Estimates for ideal, clean interfaces

Al(110)/SnO2(100) stack
functional: ML-r2SCAN+rVV10
remark: this method failed a lab check: work of separation
ideal work of separation: 2.51 J/m^2

Zr(10-10)/Mo(110) stack
functional: ML-r2SCAN+rVV10
ideal work of separation: 4.61 J/m^2

I4/mmm Y2BiO2(101) on Pm-3n Nb3Pt(100)
functional: ML-r2SCAN+rVV10
ideal work of separation: 2.37 J/m^2

CuInSe2(110)/Rb2Te(110) stack
functional: ML-r2SCAN+rVV10
ideal work of separation: 0.57 J/m^2

R-3c LaAlO3(01-12) on Pcca BiGaO3(001)
functional: ML-r2SCAN+rVV10
ideal work of separation: 1.63 J/m^2

R-3 MgTiO3(10-14) on F-43m CuI(110)
functional: ML-r2SCAN+rVV10
ideal work of separation: 0.41 J/m^2

TiB2(0001)/BaAg5(0001) stack
functional: ML-r2SCAN+rVV10
ideal work of separation: 3.29 J/m^2

Zr(0001) on WO2(111) (tugarinovite structure)
functional: ML-r2SCAN+rVV10
remark: this method has passed no lab check, and failed one on pairs that react
ideal work of separation: 3.38 J/m^2

MoP(10-11)/WSe2(0001) stack
functional: ML-r2SCAN+rVV10
remark: this method failed a lab check: work of separation
ideal work of separation: 0.84 J/m^2

Ti3Al(20-21)/SrMg(111) stack
functional: ML-r2SCAN+rVV10
ideal work of separation: 2.06 J/m^2

MgB2(10-10)/PdCu3(110) stack
functional: ML-r2SCAN+rVV10
ideal work of separation: 3.9 J/m^2

Fm-3m TiN(100) on Pa-3 MgSe2(100)
functional: ML-r2SCAN+rVV10
remark: this method failed a lab check: work of separation
ideal work of separation: 0.78 J/m^2

Pb(100)/RuSb2(110) stack
functional: ML-r2SCAN+rVV10
remark: this method failed a lab check: work of separation
ideal work of separation: 1.06 J/m^2

Ta(110) on Mo2N(001) (anti-anatase structure)
functional: ML-r2SCAN+rVV10
remark: this method has passed no lab check, and failed one on pairs that react
ideal work of separation: 4.5 J/m^2

Na(100)/AlSb(110) stack
functional: ML-r2SCAN+rVV10
remark: this method failed a lab check: work of separation
ideal work of separation: 0.8 J/m^2

CoPt(101)/ErAs(100) stack
functional: ML-r2SCAN+rVV10
ideal work of separation: 2.39 J/m^2

cubic CuI(110)/TaRuSb(110) stack
functional: ML-r2SCAN+rVV10
ideal work of separation: 1.55 J/m^2

YZn(100)/SiO2(001) [I-42d] stack
functional: ML-r2SCAN+rVV10
remark: this method failed a lab check: work of separation
ideal work of separation: 3.35 J/m^2

YVO4(100)/Li3N(10-10) stack
functional: ML-r2SCAN+rVV10
ideal work of separation: 0.72 J/m^2

Fm-3m Pt(111) on Cmc21 Mg2PN3(100)
functional: ML-r2SCAN+rVV10
remark: this method failed a lab check: work of separation
ideal work of separation: 1.93 J/m^2

I4/mcm Nb5Si3(101) on P63/mmc LiNbO2(0001)
functional: ML-r2SCAN+rVV10
remark: this method failed a lab check: work of separation
ideal work of separation: 1.33 J/m^2

Pt3Te4(0001)/MgCN2(01-12) stack
functional: ML-r2SCAN+rVV10
remark: this method failed a lab check: work of separation
ideal work of separation: 0.3 J/m^2

Cmcm BaPd(010) on P21/m NbSe3(10-1)
functional: ML-r2SCAN+rVV10
ideal work of separation: 1.12 J/m^2

Ta2N(10-10)/NdAlO3(10-14) stack
functional: ML-r2SCAN+rVV10
remark: this method failed a lab check: work of separation
ideal work of separation: 2.32 J/m^2